Surrogate-model predictions

SrGa4(101)/NbBO4(100) junction
functional: estimated r²SCAN+rVV10
remark: this method failed a lab check: work of separation
work of separation (WoS): 1.1 J m⁻²

Pd(111)/cubic GaN(111)A junction
functional: estimated r²SCAN+rVV10
remark: this method failed a lab check: work of separation
work of separation (WoS): 3.76 J m⁻²

W(110) on MoN(10−10) (δ-MoN structure)
functional: estimated r²SCAN+rVV10
remark: this method has passed no lab check, and failed one on pairs that react
interfacial cleavage energy: 4.11 J m⁻²

P21/c MoO2(100) on P3121 BaZnO2(0001)
functional: estimated r²SCAN+rVV10
remark: this method failed a lab check: work of separation
work of separation (WoS): 1.55 J m⁻²

ZrGe(010)/Ti2AlC(0001) junction
functional: estimated r²SCAN+rVV10
work of separation (WoS): 3.46 J m⁻²

Pm-3m TmIn3(100) on Fm-3m KBr(100)
functional: estimated r²SCAN+rVV10
remark: this method failed a lab check: work of separation
work of separation (WoS): 0.58 J m⁻²

ScB2(10-11)/NbAs(001) junction
functional: estimated r²SCAN+rVV10
work of separation (WoS): 3.7 J m⁻²

I4/mmm Ca4Bi2O(001) on R-3m NaTlO2(10-14)
functional: estimated r²SCAN+rVV10
work of separation (WoS): 1.07 J m⁻²

Zr5Ge3(10-10)/Ba3SnO(110) junction
functional: estimated r²SCAN+rVV10
work of separation (WoS): 1.44 J m⁻²

Ca(111)/rhenium diboride-type ReB2(10−10) interface
functional: estimated r²SCAN+rVV10
remark: this method has passed no lab check, and failed one on pairs that react
interfacial cleavage energy: 2.9 J m⁻²

Pm-3n V3Sn(100) on Pm-3m TmMg(110)
functional: estimated r²SCAN+rVV10
work of separation (WoS): 2.76 J m⁻²

Pnma LaScO3(001) on Fm-3m NaCl(110)
functional: estimated r²SCAN+rVV10
work of separation (WoS): 0.91 J m⁻²

I4/mcm Cr5B3(101) on R3m BaTiO3(11-20)
functional: estimated r²SCAN+rVV10
remark: this method failed a lab check: work of separation
work of separation (WoS): 2.22 J m⁻²

ScSi(001)/Zr(10-11) junction
functional: estimated r²SCAN+rVV10
work of separation (WoS): 2.83 J m⁻²

Fm-3m ZrC(100) on P63/mmc CrSb(10-10)
functional: estimated r²SCAN+rVV10
work of separation (WoS): 1.98 J m⁻²

cubic ZnS(110)/SrBi2O4(100) junction
functional: estimated r²SCAN+rVV10
work of separation (WoS): 0.31 J m⁻²

RuAl(110)/TiO2(001) (brookite type) interface
functional: estimated r²SCAN+rVV10
remark: this method failed a lab check: a work of adhesion's change between two substrates
interfacial cleavage energy: 1.52 J m⁻²

RuAl(110)/C-ended antiperovskite-type Ti3AlC(001) interface
functional: estimated r²SCAN+rVV10
remark: this method has passed no lab check, and failed one on pairs that react
interfacial cleavage energy: 4.12 J m⁻²

Ti2O3(11-20)/HgIn(11-20) junction
functional: estimated r²SCAN+rVV10
work of separation (WoS): 1 J m⁻²

Pt3Si(11-1)/Ca(100) junction
functional: estimated r²SCAN+rVV10
work of separation (WoS): 2.9 J m⁻²

Pnma BaCu2S2(101) on Fd-3m Ge(111)
functional: estimated r²SCAN+rVV10
work of separation (WoS): 1.48 J m⁻²

P63/mmc Be(10-10) on Fm-3m Pt(111)
functional: estimated r²SCAN+rVV10
work of separation (WoS): 4.82 J m⁻²

TiRu(100)/PtAs2(100) junction
functional: estimated r²SCAN+rVV10
remark: this method failed a lab check: work of separation
work of separation (WoS): 3.52 J m⁻²

ZrIr3(111)/ilmenite-type CaSnO3(0001) junction
functional: estimated r²SCAN+rVV10
remark: this method failed a lab check: work of separation
work of separation (WoS): 1.26 J m⁻²